Surrogate-model predictions

Within ML-estimated HSE06, substitutional Te on the O sublattice next to a Hf vacancy in HfO2 [Pca21] is found to have a binding energy (Fermi level at the host's own trapped hole's level) of 6.23 eV.
N on Ge's site next to W on Ge's site in diamond-cubic Ge was studied in estimated HSE06, where its reaction energy gain for N_Ge(0) + W_Ge(+1) → N_Ge–W_Ge(+1) equals 1.87 eV.
Zr replacing an O atom beside N at an O site in baddeleyite (ZrO2) was studied in ML-estimated HSE06, where its E_B (neutral) equals 3.5 eV.
The C_La-S_O complex in hexagonal La2O3 was studied in surrogate HSE06, where its complex binding energy for total charge +1 equals 1.92 eV.
Within surrogate HSE06, a complex of C substituting for Al and a Be atom at an interstitial site in alpha-Al2O3 is found to have an energy lowering upon pairing, C_Al(-1) + Be_i(+2) → C_Al–Be_i(+1) of 3.45 eV.
Within estimated HSE06, the first-neighbour pair formed by the Si monovacancy and the Mg_Si substitutional defect in quartz (SiO2) [P3221] is found to have a binding energy (positive if they attract) (between neutral defects) of 3.58 eV.
As at a site normally held by O and one Ca atom in place of a host Ga atom on neighbouring sites in β-Ga2O3 [C2/m] was studied in estimated HSE06, where its binding energy (positive if they attract) (As_O(-1) + Ca_Ga(-1) → As_O–Ca_Ga(-2)) equals -0.72 eV.
Within ML-estimated HSE06, the 1NN complex of Al substituting for Ga with the Be_i defect in cubic GaAs is found to have a binding energy of the neutral pair of 0.15 eV.